Machine-learning estimates, not calculations

Task: estimate the surrogate r2SCAN+rVV10 result for I41/amd WB(001) on Fm-3m SrSe(100) (remark: this method failed a lab check: work of separation).
Answer: ideal work of separation (W$_{sep}$) 0.98 J/m^2

Q: What does surrogate r2SCAN+rVV10 give for P4/mcc NbTe4(110) on R-3m Bi(01-12)?
A: The ideal work of separation (W$_{sep}$) is 0.34 J/m^2.

Q: What does surrogate r2SCAN+rVV10 give for Pnma PdSi(101) on Fd-3m Ge(111) (remark: this method failed a lab check: work of separation)?
A: The ideal work of separation (W$_{sep}$) is 1.91 J/m^2.

Q: What does surrogate r2SCAN+rVV10 give for Pm$\bar{3}$m YPd$_{3}$(111) on top of Pm$\bar{3}$m NiAl(110)?
A: The ideal work of separation (W$_{sep}$) is 3.16 J/m^2.